Rough figures, taken from calculations and perturbed at random.

Density functional theory with approximate r²SCAN puts the energy of the highest saddle point for an impurity jump for V_Pt-mediated Zr_Pt diffusion in fcc Pt (Fm3̄m, No. 225) at 1.2 eV.
According to approximate HSE, the energy of the highest saddle point for an impurity jump for V_La-mediated Hf_La diffusion in hexagonal La₂O₃ (P3̄m1, No. 164, doubly negative) equals about 1.76 eV.
Modelling V_As-mediated S_As diffusion in zinc-blende GaAs (F4̄3m, No. 216, doubly positive) (remark: The guest and the vacancy have formal charges of one sign, so they may repel, and be kept together only by the definition) with approximate HSE, one finds that the energy of the highest saddle point for an impurity jump is 2.00 eV.
We consider V_As-mediated N_As diffusion in zinc-blende AlAs (F4̄3m, No. 216, singly positive), for which the approximate HSE energy of the highest saddle point for an impurity jump is 3.23 eV.
In the case of V_Ga-mediated B_Ga diffusion in zinc-blende GaAs (F4̄3m, No. 216, triply negative), the energy of the highest saddle point for an impurity jump from approximate HSE is 3.28 eV.
If approximate r²SCAN is used for Fe migration by the vacancy mechanism in AlN (P63mc, wurtzite, on Al's site, paired with a vacancy of Al, charge -3, unpaired electrons: 5), the resulting energy of the highest saddle point for an impurity jump is 1.1 eV.
The short answer is that the approximate HSE energy of the highest saddle point for an impurity jump for Sb migration by the vacancy mechanism in SiC (F-43m, 3C, on Si's site, paired with a vacancy of Si, charge 0, unpaired electrons: 1) is about 3.97 eV.
Note on V_Al-mediated Fe_Al diffusion in wurtzite AlN (P6₃mc, No. 186, triply negative, unpaired electrons: 5): energy of the highest saddle point for an impurity jump with approximate HSE is 1.5 eV.
In the approximate r²SCAN description of V_Zn-mediated Cd_Zn diffusion in zinc-blende ZnSe (F4̄3m, No. 216, doubly negative), the energy of the highest saddle point for an impurity jump is 1.1 eV.
We report the approximate r²SCAN energy of the highest saddle point for an impurity jump for V_Zn-mediated Sc_Zn diffusion in zinc-blende ZnTe (F4̄3m, No. 216, singly negative) as 0.83 eV.
The approximate r²SCAN prediction for the energy of the highest saddle point for an impurity jump of F migration by the vacancy mechanism in Al2O3 (R-3c, corundum, on O's site, paired with a vacancy of O, charge +1) (remark: At the highest saddle the closed shell isn't the lowest electronic state) is 4.4 eV.
Within the approximate HSE approximation, the energy of the highest saddle point for an impurity jump for F migration by the vacancy mechanism in HfSiO4 (I41/amd, zircon-type, on O's site, paired with a vacancy of O, charge +1) takes the value about 4.5 eV.
We consider Ca migration by the vacancy mechanism in YOF (R-3m, rhombohedral, on Y's site, paired with a vacancy of Y, charge -4) (remark: The guest and the vacancy have formal charges of one sign, so they may repel, and be kept together only by the definition), for which the approximate HSE energy of the highest saddle point for an impurity jump is 2.9 eV.
The value we adopt for the approximate r²SCAN energy of the highest saddle point for an impurity jump of V_Hf-mediated W_Hf diffusion in polar orthorhombic HfO₂ (Pca2₁, No. 29, doubly negative) is 2.17 eV.
At the approximate HSE level, the energy of the highest saddle point for an impurity jump for V_Al-mediated Fe_Al diffusion in θ-Al₂O₃ (C2/m, No. 12, triply negative, unpaired electrons: 5) is about 2.23 eV.
